Li$_{2}$BeGeS$_{4}$ (space group C222$_{1}$) | ML-r2SCAN and r2SCAN+rVV10 | total (electronic + ionic) dielectric constant: 7.4
Cs$_{3}$ReO$_{5}$ (space group P$\bar{1}$) | ML-r²SCAN | total (electronic + ionic) dielectric constant: 8.4
MnCrPO6 (space group P-1) | ML-r2SCAN+U and HSE06 | total (electronic + ionic) dielectric constant: 11.0
silver ferrite (AgFeO$_{2}$) (space group P6$_{3}$/mmc) | ML-r2SCAN+U and HSE06 | total (electronic + ionic) dielectric constant: 13.4
AgZn$_{2}$AlTe$_{4}$ (space group I$\bar{4}$2m) | ML-r2SCAN and r2SCAN+rVV10 | total (electronic + ionic) dielectric constant: 10.1
NiPuS$_{3}$ (space group R$\bar{3}$c) | ML-r2SCANh | total (electronic + ionic) dielectric constant: 24.0
Sr$_{2}$SbNiO$_{6}$ (space group I4/m) | ML-PBEsol+U | total (electronic + ionic) dielectric constant: 21.3
Ba$_{4}$Sr$_{4}$Bi$_{4}$O$_{3}$ (space group P$\bar{1}$) | ML-HSEsol | total (electronic + ionic) dielectric constant: 20.0
FeSb$_{2}$O$_{3}$Br$_{2}$ (space group P$\bar{1}$) | ML-r2SCAN+U and HSE06 | total (electronic + ionic) dielectric constant: 13.1
Li$_{3}$Y$_{6}$Ag$_{3}$B$_{8}$O$_{24}$ (space group P$\bar{3}$m1) | ML-r²SCAN | total (electronic + ionic) dielectric constant: 10.2
InSiNbO$_{6}$ (space group P4$_{2}$nm) | ML-r²SCAN | total (electronic + ionic) dielectric constant: 23.6
C$_{16}$H$_{32}$N$_{2}$O$_{9}$ (space group C2) | ML-r²SCAN | total (electronic + ionic) dielectric constant: 3.99
LaBiV$_{2}$O$_{8}$ (space group I$\bar{4}$) | ML-HSE | total (electronic + ionic) dielectric constant: 41.3
Li7TaO6 (space group R3) | ML-r2SCANh | total (electronic + ionic) dielectric constant: 12.3
Ba$_{3}$(BO$_{3}$)(PO$_{4}$) (space group P6$_{3}$mc) | ML-r²SCAN | total (electronic + ionic) dielectric constant: 11.4
Sc(NH$_{3}$)Br$_{3}$ (space group P$\bar{1}$) | ML-r2SCAN and r2SCAN+rVV10 | total (electronic + ionic) dielectric constant: 6.25
CdAlAsS (space group R3m) | ML-r2SCAN and r2SCAN+rVV10 | total (electronic + ionic) dielectric constant: 9.7
RbNdW$_{2}$O$_{8}$ (space group P$\bar{1}$) | ML-r²SCAN | total (electronic + ionic) dielectric constant: 10.9
Np2O2Cl4F (space group C2/m) | ML-r2SCAN+U and HSE06 | total (electronic + ionic) dielectric constant: 10.2
Na2RuC6 (space group P4/mmm) | ML-HSE | total (electronic + ionic) dielectric constant: 8.5
NaTlMg$_{6}$S$_{8}$ (space group Fm$\bar{3}$m) | ML-r2SCAN and r2SCAN+rVV10 | total (electronic + ionic) dielectric constant: 16.6
MgMnGeO$_{4}$ (space group P$\bar{1}$) | ML-r2SCAN+U, with PBEsol+U's ε∞ | total (electronic + ionic) dielectric constant: 9.3
monoclinic bismuth chromite | ML-r2SCAN+U and HSE06 | total (electronic + ionic) dielectric constant: 39.6
Dy2Ti2O5S2 (space group I4/mmm) | ML-r²SCAN | total (electronic + ionic) dielectric constant: 38.0
CeCdPa2O8 (space group I-4m2) | ML-PBEsol+U | total (electronic + ionic) dielectric constant: 34.4
CsSr2Nb3O10 (space group P4/mmm) | ML-r²SCAN | total (electronic + ionic) dielectric constant: 88
SnCrSiO$_{6}$ (space group P4$_{2}$nm) | ML-r2SCAN and PBEsol+U | total (electronic + ionic) dielectric constant: 25.5
calcium selenate (CaSeO$_{4}$) (space group Cmcm) | ML-r²SCAN | total (electronic + ionic) dielectric constant: 6.8
KMg2AsS4 (space group I-42m) | ML-r²SCAN | total (electronic + ionic) dielectric constant: 8.5
Na$_{2}$RhF$_{6}$ (space group P4$_{2}$/mnm) | ML-r²SCAN | total (electronic + ionic) dielectric constant: 4.88
Al$_{2}$SnO(BO$_{3}$)$_{2}$ (space group R32) | ML-r²SCAN | total (electronic + ionic) dielectric constant: 8.9
Sc$_{4}$N$_{2}$Se$_{2}$S (space group I2$_{1}$2$_{1}$2$_{1}$) | ML-r²SCAN | total (electronic + ionic) dielectric constant: 18.5